Q: What does ML-r²SCAN give for Ca-Zr-La metallic glass (28 at.% Zr and 16 at.% La, balance Ca) (remark: a learned potential made the glass)?
A: The formation energy E_f is 0.19 eV/atom.

Task: estimate the ML-r²SCAN result for Mn-B-Ag metallic glass (34 at.% B and 14 at.% Ag, balance Mn) (remark: a learned potential made the glass).
Answer: formation energy E_f 0.11 eV/atom

Task: estimate the ML-r2SCAN+rVV10 result for amorphous zirconium lead titanium silicon oxide (Zr0.69Pb0.13Ti0.09Si0.09O1.87) (remark: a learned potential made the glass).
Answer: formation energy E_f -3.36 eV/atom

Task: estimate the ML-r2SCAN+rVV10 result for amorphous P67W23Zr10 oxide (remark: a learned potential made the glass).
Answer: formation energy E_f -2.36 eV/atom

Task: estimate the ML-r²SCAN result for Fe-Si-P-Zr metallic glass (23 at.% Si, 6 at.% P and 5 at.% Zr, balance Fe) (remark: a learned potential made the glass).
Answer: formation energy E_f -0.17 eV/atom

Q: What does ML-r2SCAN+rVV10 give for amorphous Hf65La28W7 oxynitride with 22% N (remark: a learned potential made the glass)?
A: The formation energy E_f is -3.19 eV/atom.

Task: estimate the ML-r2SCAN+rVV10 result for a-Ti-H (29 at.% H, balance Ti, density 2.019 g/cm³) (remark: a learned potential made the glass).
Answer: formation energy E_f -0.15 eV/atom

Task: estimate the ML-r2SCAN+rVV10 result for amorphous scandium niobium oxide (Sc0.58Nb0.42O1.92) (remark: a learned potential made the glass).
Answer: formation energy E_f -3.36 eV/atom

Task: estimate the ML-r2SCAN+rVV10 result for amorphous Al78Ti22 oxide (remark: a learned potential made the glass).
Answer: formation energy E_f -3.25 eV/atom

Task: estimate the ML-r²SCAN result for Co-B-P metallic glass (14 at.% B and 4 at.% P, balance Co) (remark: a learned potential made the glass).
Answer: formation energy E_f 0.03 eV/atom

Q: What does ML-r2SCAN+rVV10 give for amorphous silicon aluminum titanium oxide (Si0.67Al0.22Ti0.11O1.89) (remark: a learned potential made the glass)?
A: The formation energy E_f is -3.02 eV/atom.

Q: What does ML-r2SCAN+rVV10 give for amorphous Si55Zr24Mo21 oxide (remark: a learned potential made the glass)?
A: The formation energy E_f is -2.96 eV/atom.

Q: What does ML-r2SCAN+rVV10 give for amorphous Se68Te32 (remark: a learned potential made the glass)?
A: The formation energy E_f is 0.10 eV/atom.

Q: What does ML-r2SCAN+rVV10 give for a-Te-Si-Ge (14 at.% Si and 14 at.% Ge, balance Te) (remark: a learned potential made the glass)?
A: The formation energy E_f is 0.05 eV/atom.

Task: estimate the ML-r2SCAN+rVV10 result for a-Zr31.8Al4.4Y4O26.9N32.9 (remark: a learned potential made the glass).
Answer: formation energy E_f -2.50 eV/atom

Q: What does ML-r²SCAN give for amorphous Fe59Co21Zr14B6 (remark: a learned potential made the glass)?
A: The formation energy E_f is 0.03 eV/atom.

Task: estimate the ML-r2SCAN+rVV10 result for a-S-Te-Ge-Se (25 at.% Te, 4 at.% Ge and 4 at.% Se, balance S) (remark: a learned potential made the glass).
Answer: formation energy E_f 0.09 eV/atom

Q: What does ML-r2SCAN+rVV10 give for a-(Si0.44Ti0.33Ge0.23)O2 (remark: a learned potential made the glass)?
A: The formation energy E_f is -2.77 eV/atom.

Q: What does ML-r2SCAN+rVV10 give for amorphous silicon germanium aluminum oxide (Si0.44Ge0.38Al0.18O1.91) (remark: a learned potential made the glass)?
A: The formation energy E_f is -2.50 eV/atom.

Task: estimate the ML-r2SCAN+rVV10 result for amorphous silicon hafnium lanthanum oxide (Si0.6Hf0.3La0.1O1.95) (remark: a learned potential made the glass).
Answer: formation energy E_f -3.26 eV/atom

Task: estimate the ML-r2SCAN+rVV10 result for amorphous As27Sb31Se42 (remark: a learned potential made the glass).
Answer: formation energy E_f -0.06 eV/atom

Q: What does ML-r2SCAN+rVV10 give for a-N-O-C (7 at.% O and 5 at.% C, balance N, density 2.423 g/cm³) (remark: a learned potential made the glass)?
A: The formation energy E_f is -0.02 eV/atom.

Task: estimate the ML-r2SCAN+rVV10 result for a-Se-Te-Ge-Sb (34 at.% Te, 11 at.% Ge and 10 at.% Sb, balance Se) (remark: a learned potential made the glass).
Answer: formation energy E_f -0.06 eV/atom

Task: estimate the ML-r2SCAN+rVV10 result for a-Te-Ge-As (39 at.% Ge and 19 at.% As, balance Te) (remark: a learned potential made the glass).
Answer: formation energy E_f 0.08 eV/atom